formula & space group & system & functional & remark & result \\
\hline
BeAs2 & P21/c, No. 14 & - & ML-HSE06 & - & high-frequency relative permittivity 9.7 \\
Fm-3m NaCl(110) on R-3m RbErS2(10-14) & - & - & ML-r²SCAN+rVV10 with HSE06 band edges & 4f levels left out & valence band offset of the film with respect to the substrate -2.57 eV \\
K2P2TeO8 & P4bm & - & ML-r²SCAN & - & compression modulus 41.2 GPa \\
CaTl & Pm-3m, No. 221 & neutral vacancy on the Tl sublattice, thallium chemical potential at its upper limit & ML-r²SCAN & - & E_form 1.13 eV \\
Gd4RuTe3 & I-43m, No. 217 & - & ML-r²SCAN+rVV10 & - & enthalpy of formation -1.25 eV/atom \\
SrSn(NO4)2 & P41 & interstitial O & ML-r²SCAN with HSE06 band edges & further charges may be stable & (+/0) CTL above the VBM 1.71 eV \\
NaRaSb & P-62m & at 300 K & ML-r²SCAN & - & lattice thermal conductivity without isotope scattering 1.59 W/mK \\
non-crystalline Al0.65Si0.35O0.908N0.511 & - & - & an ML model of a learned potential & - & density 2.88 g/cm3 \\
W9Se6S11 & C2/m, No. 12 & - & ML-r²SCAN and r²SCAN+rVV10 & - & ε(0) 11.1 \\
P42/nmc ZrO2(001) on Cmc21 Zn2PN3(100) & - & - & ML-r²SCAN+rVV10 with HSE06 band edges & - & valence band offset of the film with respect to the substrate -2.07 eV \\
In2O3 & Ia-3, No. 206 & substitutional Mg on the In site, optimal growth conditions for forming the defect & ML-r²SCAN with HSE06 band edges & further charges may be stable & defect formation energy at mid-gap 1.63 eV \\
non-crystalline 37Nb2O5·63BaO & - & - & ML-r²SCAN+rVV10 & a learned potential made the glass & E_form -3.11 eV/atom \\
P-3m1 Tm2O2S(01-11) on R3m GeTe(11-20) & - & - & ML-r²SCAN+rVV10 with HSE06 band edges & 4f levels left out & valence band offset of the film with respect to the substrate -2.09 eV \\
YTi2Ni9 & P4/mmm, No. 123 & - & ML-r²SCAN & - & compression modulus 180 GPa \\
SrSnZr2F & P4/nmm, No. 129 & - & ML-r²SCAN & - & predicted bandgap 0.00 eV \\
amorphous Y61Hf20La10Si9 oxide & - & - & ML-r²SCAN+rVV10 & a learned potential made the glass & density 5.97 g/cm3 \\
6H-SiC(000-1) with a MoPt2Si3 overlayer & - & - & ML-r²SCAN with HSE06 band edges & this method failed a lab check & Schottky barrier height for electrons 1.06 eV \\
PdGaFe2 & P4/mmm, No. 123 & - & ML-r²SCAN & - & ħω_p 5.50 eV \\
CaMgAl4S8 & R3m, No. 160 & temp. 300 K & ML-r²SCAN & - & lattice thermal conductivity without isotope scattering 3.22 W/mK \\
Y5Tm2Te5PdPb & P4/mmm, No. 123 & - & ML-r²SCAN+rVV10 & - & modulus of elasticity in shear 33.8 GPa \\
MgCo3H3BrO6 & P-1, No. 2 & - & ML-r²SCAN+U & - & modulus of elasticity in shear 27.1 GPa \\
CuScPtS4 & I-4, No. 82 & - & ML-r²SCAN & - & compression modulus 65 GPa \\
Tm3InN & Pm-3m & neutral N vacancy, N-rich & ML-r²SCAN & - & E_form 4.83 eV \\
UNiSi2 & Cmcm & - & ML-r²SCAN & - & predicted bandgap 0.00 eV \\